Surrogate-model predictions

At the surrogate r2SCAN+rVV10 level, P4mm PbTiO3(100) with a P-3m1 PtSe2(0001) overlayer (remark: this method failed a lab check: work of separation) shows a work of separation of 0.41 J/m².